Within ML-r2SCAN+rVV10 with HSE06 band edges, P63/mmc Cr2AlC(0001) on R-3c Al2O3(01-12) (remark: this method failed a lab check) is found to have an electron barrier of 3.54 eV. Within ML-r²SCAN, TcCs8 (I4/mmm, No. 139) is found to have an estimated band gap of 0.00 eV. TlW4N12 (Amm2) was studied in ML-r²SCAN, where its formation energy equals -0.03 eV/atom. Within ML-r²SCAN, P in Pd at 600 K is found to have a free energy of segregation to grain boundaries of -1.29 eV. Within ML-r2SCAN with HSE06 band edges, Si vacancy in La2SiO5 (C2/c) (remark: further charges may be stable) is found to have a transition level above valence band (+1/0) of 1.82 eV. Fm-3m Pt(100) on Cmc21 K2Se3(010) was studied in ML-r2SCAN+rVV10 with HSE06 band edges (remark: this method failed a lab check), where its electron barrier equals 0.19 eV. Within ML-r2SCAN+U, the (100) surface of Fe3GeO4H2 (Pnma) (from the bulk band edges) is found to have an ionization energy of 4.43 eV. a-Ga16Si9Se75 (at.%) was studied in ML-r2SCAN+D3 (remark: a learned potential made the glass), where its formation energy equals -0.29 eV/atom. TiHf3O8 (Immm) was studied in ML-r²SCAN, where its electronic permittivity equals 5.05. Within an ML model of the study of adsorption in HSE06+D4 (starting from r2SCAN's structures), a (111) slab of La3In (Pm-3m, No. 221) is found to have an adsorption energy of N by HSE06+D4 of -2.56 eV. Within ML-r²SCAN, a (110) slab of NiSi6 (Pm-3m, No. 221) is found to have a work function of 4.73 eV. a-Ge33Te4Se33S30 (at.%) was studied in ML-r2SCAN+D3 (remark: a learned potential made the glass), where its formation energy equals -0.19 eV/atom. the amorphous GeO2/InAlAs2 interface was studied in ML-r2SCAN with hybrid band edges (remark: a learned potential made the glass; this method failed a lab check), where its electron barrier equals 0.68 eV. Within ML-PBE0, dysprosium borate (C2/c, No. 15) is found to have an electronic permittivity of 3.29. Within ML-r2SCAN+rVV10 with HSE06 band edges, Cr(110) on ZnWO4(010) (wolframite structure) is found to have an electron barrier of 0.41 eV. Zn diffusing interstitially in ordered Zn0.5Cd0.5Te (Pmc2_1, No. 26) (ion charge: 2, path: the easiest) was studied in ML-HSE06 on a learned potential's paths, where its migration barrier equals 0.55 eV. SmNbN2 (P3, No. 143) was studied in ML-r²SCAN, where its formation energy equals -1.53 eV/atom. Within ML-r²SCAN, the (112) surface of ThSiO (Cmcm) is found to have a surface energy of 1.04 J/m2. LuBi3O6 (Cm, No. 8) was studied in ML-r2SCAN+U and HSE06, where its static dielectric constant equals 36.8. Within ML-r2SCAN+rVV10, a (0001) slab of HfTi4C4N (R-3m, No. 166) is found to have a surface energy of 3.42 J/m2. A (10-1) slab of Be2Ge2AsP3 (Pc, No. 7) was studied in ML-r²SCAN, where its surface energy equals 1.08 J/m2. YF3(111) with a Ru(0001) overlayer was studied in ML-r2SCAN+rVV10 (remark: this method failed a lab check), where its work of separation equals 0.75 J/m². Within ML-PBEsol + SOC, La5Bi4Te (I4/m, No. 87) is found to have a phonon-limited resistivity at 300 K of 30.2 μΩ cm. Within ML-r2SCAN+U, K2Sr(H2P2O7)2·2H2O (P-1, No. 2) (calculated at 300 K) is found to have an isotopically pure lattice thermal conductivity of 0.98 W/(m K). Within ML-r2SCAN with HSE06 band edges, the Cd_{Sr} defect in SrMg3SiN4 (I4_1/a, No. 88) (at the chemical potential limit most favorable to the defect) (remark: further charges may be stable) is found to have a formation energy with Fermi level in mid gap of 1.20 eV. The Se_{O} defect in Ca3SnO (Pm-3m, No. 221) was studied in an ML model of the study of a defect (r2SCAN, against HSE06's band edges) (remark: further charges may be stable), where its defect's formation energy in mid-gap, under the growth that favours it equals 2.18 eV. the BaZrxTi1−xO3 (x = 0.25)/CaxPb1−xSnO3 (x = 0.5) heterojunction, strained to BaSnO3 (001) was studied in an ML model of a dielectric-dependent hybrid + SOC (remark: this method failed a lab check), where its electron barrier from the first layer into the second equals 0.30 eV. C9H10ClFeNO3P (P-1, No. 2) was studied in ML-r2SCAN+rVV10, where its mean electron effective mass equals 18.6 m_e. Ga and N on each other's sites in GaN (P63mc) (charge: 0) was studied in ML-r²SCAN, where its energy to exchange two nearby atoms equals 13.83 eV. Within an ML model of the study of adsorption in HSE06+D4 (starting from r2SCAN's structures), a (211) slab of Er3Au6Sn2 (Im-3m, No. 229) is found to have an adsorption energy of CO by HSE06+D4 of -1.32 eV. The V_{K}^{0} defect in KMg2ScS4 (P-3m1, No. 164) (under potassium-rich conditions) was studied in ML-r²SCAN, where its formation energy equals 3.46 eV. a-Ge27Se63S10 (at.%) was studied in an ML model of a learned potential, where its density equals 3.67 g/cm³.